Crystal	Theory	Remark	Ideal work of separation (W$_{sep}$) [J/m²]
hexagonal ZnS(0001)A [4H polytype]/trigonal MgI$_{2}$(0001) junction	ML-r2SCAN+rVV10	this method failed a lab check	0.19
cubic Co$_{2}$FeAl(100)/hexagonal Ti$_{5}$Si$_{3}$(10$\bar{1}$0) junction, lattice match 2	ML-r2SCAN+rVV10	this method failed a lab check	5.28
cubic Au(111)/orthorhombic Ca$_{3}$SiO(100) junction	ML-r2SCAN+rVV10	this method failed a lab check	1.80
cubic Pt(110)/orthorhombic CuSbS$_{2}$(001) junction	ML-r2SCAN+rVV10	this method failed a lab check	2.16
hexagonal ZrB$_{2}$(10$\bar{1}$1)/orthorhombic PbCl$_{2}$(001) junction, lattice match 3	ML-r2SCAN+rVV10	this method failed a lab check	0.89
cubic LiH(100)/tetragonal CuInSe$_{2}$(110) junction	ML-r2SCAN+rVV10	this method failed a lab check	0.48
Cmcm Gd3NbO7(100) on Fm-3m Cu(111), fit 3	ML-r2SCAN+rVV10	this method failed a lab check	1.16
hexagonal ZnO(10$\bar{1}$0)/TiO$_{2}$(100) (P4$_{2}$/mnm) junction	ML-r2SCAN+rVV10	this method failed a lab check	0.92
monoclinic Co$_{2}$Al$_{9}$(101)/tetragonal YVO$_{4}$(100) junction	ML-r2SCAN+rVV10	this method failed a lab check	1.28
trigonal GaPO$_{4}$(10$\bar{1}$0)/rhombohedral MnTiO$_{3}$(01$\bar{1}$2) junction, lattice match 2	ML-r2SCAN+rVV10	this method failed a lab check	1.04
hexagonal Tm(0001)/monoclinic Gd$_{3}$BiO$_{3}$(20$\bar{1}$) junction	ML-r2SCAN+rVV10	this method failed a lab check	2.02
R-3c Zr3O(11-23) on F-43m AlAs(110)	ML-r2SCAN+rVV10	this method failed a lab check	2.42
monoclinic TaS$_{3}$(10$\bar{1}$)/cubic PbTe(100) junction	ML-r2SCAN+rVV10	this method failed a lab check	0.32
trigonal La$_{2}$O$_{3}$(0001)/hexagonal Sc$_{2}$O$_{2}$S(0001) junction	ML-r2SCAN+rVV10	this method failed a lab check	1.66
cubic YSe(100)/tetragonal Pr$_{2}$O$_{2}$Te(103) junction	ML-r2SCAN+rVV10	this method failed a lab check	0.92
Fm-3m HfO2(110) on Fm-3m Cs2TeCl6(110)	ML-r2SCAN+rVV10	this method failed a lab check	0.50
cubic Au(100)/TiMoAl(100) (F$\bar{4}$3m) junction, lattice match 2	ML-r2SCAN+rVV10	this method failed a lab check	3.62
rhombohedral LiPb(10$\bar{1}$1)/cubic PbTe(100) junction	ML-r2SCAN+rVV10	this method failed a lab check	0.70
P42/mnm MgH2(100) on Pmn21 Cu2CdSiSe4(010)	ML-r2SCAN+rVV10	this method failed a lab check	0.49
cubic BaF$_{2}$(110)/cubic CdTe(100) junction	ML-r2SCAN+rVV10	this method failed a lab check	0.39
Fm-3m CsF(110) on P213 ZrOS(100)	ML-r2SCAN+rVV10	this method failed a lab check	1.26
tetragonal Cu$_{2}$CdGeTe$_{4}$(001)/hexagonal Tm(0001) junction	ML-r2SCAN+rVV10	this method failed a lab check	2.56
tetragonal CdSiAs$_{2}$(101)/cubic MgSc$_{2}$S$_{4}$(100) junction	ML-r2SCAN+rVV10	this method failed a lab check	0.68
cubic Pb(100)/rhombohedral LaAlO$_{3}$(10$\bar{1}$4) junction	ML-r2SCAN+rVV10	this method failed a lab check	0.56
orthorhombic Cu$_{2}$HgSiSe$_{4}$(110)/orthorhombic SrGd$_{2}$O$_{4}$(001) junction	ML-r2SCAN+rVV10	this method failed a lab check	0.65
Pm-3m BaSnO3(100) on P42/mnm SnO2(101)	ML-r2SCAN+rVV10	this method failed a lab check	2.12
monoclinic ZrS$_{3}$(001)/orthorhombic BaGeO$_{3}$(001) junction	ML-r2SCAN+rVV10	this method failed a lab check	0.31
trigonal Si$_{3}$N$_{4}$(10$\bar{1}$0)/orthorhombic Si$_{2}$CN$_{4}$(100) junction	ML-r2SCAN+rVV10	this method failed a lab check	2.42
Im-3m Li(100) on Im-3m Fe(100), fit 2	ML-r2SCAN+rVV10	this method failed a lab check	1.69
cubic HfPdSn(110)/orthorhombic BaCu$_{2}$S$_{2}$(101) junction	ML-r2SCAN+rVV10	this method failed a lab check	1.90
cubic Cu(100)/orthorhombic Cu$_{2}$ZnSiS$_{4}$(110) junction	ML-r2SCAN+rVV10	this method failed a lab check	1.16
cubic YH$_{2}$(111)/cubic ZnS(100) junction, lattice match 2	ML-r2SCAN+rVV10	this method failed a lab check	1.39